Surrogate-model predictions

Calculations on a nearest-neighbor pair of a Li atom at an interstitial site and S in place of one C atom in 4H-SiC with estimated HSE06 yield a stabilization energy of the pair in S_C(+2) + Li_i(+1) → S_C–Li_i(+3) of -0.82 eV.
With ML-estimated HSE06, we obtain for a complex of I at a Te site and an extra, interstitial Mn atom in zinc-blende CdTe a binding energy (positive if they attract) (Fermi level at the conduction band's bottom) of 0.25 eV.
Calculations on a single Fe atom replacing Hf next to the S-on-O substitution in m-HfO2 with surrogate HSE06 yield a binding energy for E_F pinned at the conduction band's bottom of 0.82 eV.
With ML-estimated HSE06, we obtain for the Al monovacancy and the Sb-on-Al substitution on neighbouring sites in sapphire (Al2O3) a binding energy (positive if they attract) (Sb_Al(0) + v_Al(-3) → Sb_Al–v_Al(-3)) of 0.71 eV.
With estimated HSE06, we obtain for a nearest-neighbor pair of Mo substituting for Ti and Al on the Sr site in tetragonal SrTiO3 an association energy for Al_Sr(0) + Mo_Ti(0) → Al_Sr–Mo_Ti(0) of 0.03 eV.
With surrogate HSE06, we obtain for a complex of the F_i defect and Sc on the W sublattice at nearest-neighbour separation in 2H-WSe2 a binding energy with pair and constituents neutral of 1.01 eV.
Calculations on Al in place of one Ga atom next to Sn in place of one Ga atom in In0.5Ga0.5As, with In and Ga in alternate (001) planes (the real alloy is mostly random) with ML-predicted HSE06 yield a binding energy when E_F lies at mid-gap of -0.02 eV.
Calculations on a single I atom replacing O with F at an interstitial site as its nearest neighbour in anatase TiO2 with surrogate HSE06 yield a binding energy of the +2 complex of 0.96 eV.
With ML-HSE06, we obtain for Sb substituting for Mg immediately neighbouring one Ti atom in place of a host Mg atom in B1 MgO an energy released by the reaction Sb_Mg(+2) + Ti_Mg(+2) → Sb_Mg–Ti_Mg(+4) of -1.34 eV.
Calculations on As at a Si site paired with a K_Si substitution in α-quartz SiO2 (space group P3221) with ML-predicted HSE06 yield a charge-conserving binding energy for As_Si(+1) + K_Si(-3) → As_Si–K_Si(-2) of 3.25 eV.
With ML-HSE06, we obtain for a vacancy of Ga next to interstitial C in wurtzite GaN an energy gain upon v_Ga(0) + C_i(+2) → v_Ga–C_i(+2) of 4.35 eV.
Calculations on C at an As site paired with Ca on the Ga site in zinc-blende GaAs (space group F-43m) with ML-predicted HSE06 yield a binding energy (Fermi level at the valence band's top) of -0.04 eV.
Calculations on a nearest-neighbor pair of a C interstitial and an Au atom occupying a C site in diamond (C) with ML-estimated HSE06 yield a pair binding energy for a Fermi level at the conduction band's bottom of 2.28 eV.
With ML-HSE06, we obtain for Cl occupying one O site as a nearest neighbour of the Cu interstitial in β-Ga2O3 a fixed-charge binding energy for Cl_O(+1) + Cu_i(+2) → Cl_O–Cu_i(+3) of -0.68 eV.
With ML-predicted hybrid DFT (HSE06), we obtain for an Ag-on-La substitution next to the vanadium interstitial in rhombohedral perovskite lanthanum aluminium oxide a binding energy (Fermi energy at the valence band edge, energy released on pairing) of 0.87 eV.
With estimated HSE06, we obtain for the Sc-on-O substitution paired with C substituting for Sc at nearest-neighbour distance in bixbyite Sc2O3 an energy lowering upon pairing, C_Sc(-3) + Sc_O(-1) → C_Sc–Sc_O(-4) of 4.27 eV.
With estimated HSE06, we obtain for the B_In substitutional defect as a nearest neighbour of the N interstitial in bixbyite In2O3 a binding energy (positive if they attract) (Fermi level at the conduction band's bottom) of 1.12 eV.
With ML-predicted HSE06, we obtain for a single Ca atom replacing Si adjacent to As on the N sublattice in sinoite (Si2N2O) a binding energy (positive if they attract) (As_N(+1) + Ca_Si(0) → As_N–Ca_Si(+1)) of 2.94 eV.
Calculations on N on the O sublattice and Zn on the Hf sublattice side by side in HfZrO4 (space group Pc) (an ordered alloy) with ML-predicted HSE06 yield a binding energy (attraction positive) for N_O(+3) + Zn_Hf(-2) → N_O–Zn_Hf(+1) of 2.51 eV.
With ML-HSE06, we obtain for one Ti atom in place of a host Al atom and substitutional In on the Al site on neighbouring sites in wurtzite AlN a pair binding energy (In_Al(0) + Ti_Al(+1) → In_Al–Ti_Al(+1)) of 0.02 eV.
Calculations on a nearest-neighbor pair of lithium substituting for tin and substitutional indium on the tin sublattice in rutile SnO2 with ML-predicted HSE06 yield a binding energy for E_F pinned at mid-gap of 0.12 eV.
Calculations on the nearest-neighbour pair of one K atom in an interstitial position and substitutional W on the B site in cubic BN with estimated HSE06 yield a binding energy (Fermi level at the valence band's top) of -1.65 eV.
With ML-HSE06, we obtain for the first-neighbour pair formed by one C atom in place of a host O atom and the Te-on-O substitution in wurtzite ZnO (space group P63mc) a binding energy (positive if they attract) (C_O(+4) + Te_O(0) → C_O–Te_O(+4)) of 1.16 eV.
With ML-HSE06, we obtain for the S_O substitutional defect as a nearest neighbour of substitutional Fe on the Zr site in monoclinic ZrO2 an energy gain upon Fe_Zr(0) + S_O(+4) → Fe_Zr–S_O(+4) of 1.94 eV.